Estimates, from a fitted model

For each compound: ML-estimated incompressibility [GPa]; ML-estimated highest zone-centre phonon frequency [cm⁻¹]; ML-estimated θ_D [K]
Pr2Br5: 26, 190, 168
RbTaCl6: 10, 370, 132
MnTl8C2N4Cl2O2: 34, 1400, 142
KCe3I4O15: 51, 800, 276
Ca4.6Sr0.4Ge3: 44, 250, 304
Li0.99N0.01B5.67: 150, 1200, 1114
IrF4: 32, 680, 212
Er3InC: 90, 340, 315
Fe(BrO3)3: 33, 890, 266
Tb5V3Cr2O18: 140, 860, 437
Hf2Ti6Si3C5: 180, 680, 633
AlNi4S8: 90, 450, 394
ZnAl4O7: 190, 870, 715
KC3: 27, 2300, 282
CeAl3CrF15: 70, 720, 483
Ce2Fe3CoSi4: 120, 420, 401